Neural-network predictions for possibly hypothetical materials

Within ML-r2SCAN+rVV10 with HSE06 band edges, monolayer HfSe2 on V(100) (remark: this method failed a lab check) is found to have an electron barrier of 0.40 eV.
Within ML-r2SCAN+rVV10, melt-quenched amorphous In–Ge–Te–Se (13 at.% In, 34 at.% Ge, 40 at.% Te and 13 at.% Se) (remark: a learned potential made the glass) is found to have a density of 5.50 g/cm³.